Surrogate-model predictions

ML-hybrid DFT (HSE06) run on zircon-type hafnium silicate, interstitial P diffusion, q = +3 finished: migration barrier = 1.81 eV
ML-estimated DFT (r2SCAN) run on bixbyite yttrium oxide, interstitial Ti diffusion, q = 0 finished: migration barrier = 1.57 eV